A fitted model's guesses (not simulated directly):

formula; symmetry; theory; room-temperature resistivity [uOhm cm]
RuSc3Be16Al4; P-43m, cubic; ML-r2SCAN; 21.6
Hf2Ir4Pt6Pb; P63/mmc, hexagonal; ML-r2SCAN; 48
Sc2Sr3In3; Pmmm, orthorhombic; ML-r2SCAN; 56
Ca2CuPt2; Immm; ML-PBEsol + SOC; 10.2
Ti3GeSe2; Immm, orthorhombic; ML-r2SCAN; 39.0
CaEu3Mg2Pt3; Pmma; ML-r2SCAN; 33.1
BaMg2GaGe; I4mm; ML-r2SCAN; 27.3
Sb2As2Te3; R-3m, rhombohedral; ML-PBEsol + SOC; 53
Lu6Nb2C7; F-43m, cubic; ML-r2SCAN; 82
CaInGa; P63mc, hexagonal; ML-r2SCAN; 27.8
RbCa2Ni3F9; C2; ML-PBEsol; 59
Li3Ga7; R-3m, rhombohedral; ML-r2SCAN; 23.5